Machine-learning estimates

HgAg2GeTe2S2 [C2], Br_Te
functional: ML-HSE06
remark: further charges may be stable
charge-state transition level (+1/0) referenced to the VBM: 0.85 eV

Nb2Na2Rb4Se9S [P21]
functional: ML-r2SCAN
E_f: -1.14 eV per atom

Sr2SiMo2Pt2 [Pm-3n]
functional: ML-r2SCAN
B_0: 113 GPa

Ti15Zr3P2N10 [C2/m]
functional: ML-r2SCAN
estimated E_g: 0.00 eV

amorphous Zr65Bi26Ti9 oxide
functional: ML-r2SCAN+rVV10
remark: a learned potential made the glass
density (d): 6.29 g/cc

Sn7AgGaSr7O23 [P-1]
functional: ML-r2SCAN
isotopically pure average lattice thermal conductivity at 300 K (r2SCAN, BTE): 2.26 W/(m K)

KAsN2 [I-42d]
functional: ML-r2SCAN and HSE06
static dielectric constant ε_0: 9.3

Al2AsP [R3m]
functional: ML-HSE06
electronic dielectric constant: 7.70

AgSbO2 [P2/m], V_O
functional: ML-DD-RSH-CAM
remark: further charges may be stable
charge-state transition level (0/−1) referenced to the VBM: 2.35 eV

Ti3Mn2Zn9Co26 [I4/mmm], (114) surface
functional: ML-r2SCAN
work function φ: 4.71 eV

MgAm6WO12 [R-3]
functional: ML-HSE06
estimated E_g: 0.06 eV

Au2Bi4S9(0 0 1) surface [P-421c]
functional: ML-r2SCAN
specific surface energy: 0.26 J m-2

Hf2Ge [P63/mmc]
functional: ML-r2SCAN
B_0: 133 GPa

SnZnNa2Te4 [P21]
functional: ML-r2SCAN+rVV10
hole effective mass m_h*: 0.73 m₀

a-Hf0.7Sc0.3O1.13Ga0.48 on GaN
functional: ML-r2SCAN with hybrid band edges
remark: a learned potential made the glass; this method failed a lab check
conduction-band offset ΔE_c (insulator relative to the semiconductor): 1.05 eV

Ga2SrP2 [P63/mmc]
functional: ML-GW (G₀W₀@r2SCAN)
estimated E_g: 0.91 eV

Zn5Au5Cu2 [C2/m]
functional: ML-r2SCAN
free-carrier plasma frequency: 7.57 eV

In9Y4B3Te24 [R-3]
functional: ML-r2SCAN+rVV10
estimated E_g: 1.04 eV

amorphous CaInSb (atomic ratio Ca:In:Sb = 33:15:52)
functional: ML-r2SCAN+rVV10
remark: a learned potential made the glass
density (d): 4.99 g/cc

junction between Ga0.5In0.5P and InSb0.375As0.625 on GaAs(001)
functional: ML-HSE06+SOC
remark: this method failed a lab check
conduction band lineup (second layer measured from the first layer): -0.67 eV

Sc2Fe3Si3W [Pmm2]
functional: ML-r2SCAN
free-carrier plasma frequency: 1.82 eV

YCu5(10-10) (P6/mmm)/InS(101) (Pnnm) interface
functional: ML-r2SCAN+rVV10 with HSE06 band edges
remark: this method failed a lab check
n-type SBH: 0.38 eV

BeCdSe2 [P-4m2], V_Be migration, ion charge: 2, path: the easiest
functional: ML-HSE06 on a learned potential's paths
migration energy: 1.37 eV

Ag3MnF7 [P4/mnc], S on F's site
functional: ML-r2SCAN+rVV10 with HSE06 band edges
remark: further charges may be stable
charge-state transition level (0/−1) referenced to the VBM: 1.55 eV

Na5Si3O13(12-31) surface [P63/m], from the bulk band edges
functional: ML-HSE06
ionization potential (IP): 6.57 eV

amorphous Ta12.5Ti8.3Te6.4Bi4.8O67.9
functional: ML-r2SCAN
remark: a learned potential made the glass
static dielectric constant: 23.1

BaZr0.75Ti0.25O3/SrZrO3 on BaSnO3(001)
functional: an ML model of a dielectric-dependent hybrid+SOC
remark: this method failed a lab check
conduction band lineup (second layer measured from the first layer): 1.31 eV

Cu7AsRhF18(11-20) surface [P-6]
functional: an ML model of the study of adsorption in HSE06+D4 (starting from r2SCAN's structures)
CO adsorption energy (HSE06+D4): -1.33 eV

InNi/a-HfO2 interface
functional: ML-r2SCAN
remark: a learned potential made the glass
ideal work of separation with unrelaxed surfaces: 0.51 J m-2

largely disordered Zn3Ca/a-Al2O3 interface, with 4.5 O/nm² at the interface
functional: ML-r2SCAN
remark: a learned potential made the glass
ideal work of separation with unrelaxed surfaces: 2.61 J m-2

Gd13Sc3O24 [R-3], Al on O's site, in the growth that favours it most
functional: ML-r2SCAN with HSE06 band edges
remark: further charges may be stable
formation energy (E_F = E_g/2): 1.46 eV

ZrGeSe3S [Cmc21]
functional: ML-r2SCAN+rVV10
isotopically pure average lattice thermal conductivity at 300 K (r2SCAN, BTE): 7.5 W/(m K)